At the ML-r2SCAN meta-GGA level, In8Ga12Cu3Ni15Sn (Amm2) shows a plasma frequency ω$_{p}$ of 4.44 eV.

According to ML-r2SCAN meta-GGA, a dilute Ru solute in Zn (P63/mmc) has an impurity solution energy relative to its pure element of 0.10 eV.

At the ML-r2SCAN meta-GGA level, CaY$_{2}$F$_{8}$ (Cm, no. 8) shows an electron effective mass m* of 0.98 m_0.

At the ML-HSE06 hybrid DFT level, CuGaZrS$_{4}$ (P4$_{1}$22, no. 91) shows a predicted energy band gap of 1.03 eV.

At the ML-r2SCAN+rVV10 level, Ta6Y2NSe (Fm-3m) shows a formation enthalpy of -0.47 eV atom⁻¹.

At the ML-r2SCAN+rVV10 with HSE06 band edges level, 1L-SnS$_{2}$ on a TiN(100) electrode (remark: this method failed a lab check) shows an n-SBH of 0.13 eV.

At the ML-r2SCAN meta-GGA level, NdCuTe$_{2}$ (P2$_{1}$/c, no. 14) shows a shear modulus of 27.4 GPa.

According to ML-r2SCAN+rVV10, CsZnScSe$_{3}$ (Cmcm, no. 63) has an electron effective mass m* of 0.96 m_0.

At the ML-r2SCAN+rVV10 level, Ac18H26N2O10P2 (P-4m2) shows a hole eff. mass of 1.72 m_0.

According to ML-r2SCAN meta-GGA, ScAlSiO$_{5}$ (P-1, no. 2) (temperature: 300 K) has a lattice contribution to thermal conductivity in the isotopically pure limit of 10.1 W m-1 K-1.

At the ML-r2SCAN meta-GGA level, a-Si$_{23.9}$Sn$_{8.1}$Ga$_{1.7}$O$_{66.4}$ (remark: a learned potential made the glass) shows a zero-frequency dielectric constant of 5.67.

At the ML-r2SCAN meta-GGA level, the Hg impurity in Mo at T = 750 K shows a free energy change per solute atom on segregation from the bulk to grain boundaries of -1.26 eV.